Estimates for ideal, clean interfaces

According to estimated r2SCAN+rVV10, a film of LaCd(110) on RuO2(101) has a work of separation of 3.19 J/m².
According to estimated r2SCAN+rVV10, a film of V(110) on TiSe2(0001) has a work of separation of 2.41 J/m².
According to estimated r2SCAN+rVV10, a film of Ba3TiS5(001) on InAs(100) has a work of separation of 0.92 J/m².
At the estimated r2SCAN+rVV10 level, a film of Cr3C2(001) on SnO(001) (remark: this method failed a lab check: work of separation) shows a work of separation of 1.53 J/m².
According to estimated r2SCAN+rVV10, a film of cubic La(100) on YB4(001) has a work of separation of 5.07 J/m².
At the estimated r2SCAN+rVV10 level, a film of trigonal SiO2(10-10) on Sr3P2O8(0001) shows a work of separation of 1.75 J/m².
According to estimated r2SCAN+rVV10, F-43m YPtSb(110) on P2/c LuTaO4(010) has a work of separation of 0.72 J/m².
At the estimated r2SCAN+rVV10 level, the Pb(001)/rock salt-structured LiCl(110) interface (remark: this method failed a lab check: a work of adhesion's change between two substrates) shows a work of separation of 0.27 J/m².
At the estimated r2SCAN+rVV10 level, the Li(110)/TiSi2(010) (C49 type) interface (remark: this method has passed no lab check, and failed one on pairs that react) shows a work of separation of 1.92 J/m².
According to estimated r2SCAN+rVV10, a film of Co2FeAl(110) on Si(100) (remark: this method failed a lab check: work of separation) has a work of separation of 3.45 J/m².